Output of a DFT surrogate (not first-principles results)

When amorphous Te52Sb39Ge9 is calculated with ML-r2SCAN+rVV10 (remark: a learned potential made the glass), the formation energy is 0.04 eV/atom.
We ran ML-r2SCAN meta-GGA on MoCo12Sn3 in P4/mmm and found that its predicted band gap is 0.00 eV.